A machine-learned model estimated all of the following values to approximate the stated functional; they are not calculations or measurements. Some random noise has been added.

This section concerns a single tungsten interstitial at an interface site in the NiSi/Ge(111) stack (remark: an idealized interface), whose dopant segregation energy (best interface site relative to the semiconductor interior, negative if the interface is preferred) in estimated r2SCAN meta-GGA is about -2.7 eV.
Within the estimated r²SCAN+rVV10 approximation, the work of separation (relaxed separated slabs minus the joined interface, per unit area, with the impurity on its preferred side) for NiAl(110) on WB(110) with 13.4 sulfur atoms per square nanometre trapped beneath the film (remark: this method has passed no lab check, and failed one on pairs that react) takes the value 2.1 J/m2.
Note that the estimated HSE06 hybrid DFT neutral-interstitial binding energy for the vacancy-dopant cluster Al4V in diamond-cubic Ge with an interstitial lithium atom attached is about 1.0 eV.
If estimated HSE06 hybrid DFT is used for the (Zr<sub>Si</sub> + Re<sub>Ge</sub>) complex in zinc-blende SiGe (ordered alloy), the resulting pairing energy (neutral defects, positive = bound) is 1.25 eV.
At the estimated HSE06 hybrid DFT level, the binding energy (positive if they attract) (between neutral defects) for As on Ge's site next to Ta on Ge's site in diamond-cubic Ge (Fd-3m) is 1.40 eV.
For an Au–Sr defect pair (AuSi–SrSi) in elemental silicon, we find the estimated HSE06 hybrid DFT pair binding energy for neutral defects (isolated defects minus complex) to be 1.8 eV.
Turning to the Sn4V cluster in diamond-cubic Ge (Fd-3m, cubic) after capturing one iron atom in an interstitial position (remark: all defects neutral), the estimated HSE06 hybrid DFT incremental interstitial binding energy amounts to about 1.65 eV.
The relaxed work of adhesion obtained with estimated r²SCAN+rVV10 for Sc(0001) on Si2N2O(110) with 13.9 atoms of fluorine per square nanometre where the two meet (remark: this method failed its lab check) is 1.5 J/m2.
For reference, the estimated r2SCAN meta-GGA impurity-modified work of separation for the Pb(111)-on-NbB(010) interface carrying 8.8 carbon atoms per square nanometre (remark: not checked against measurements) is 0.39 J/m2.
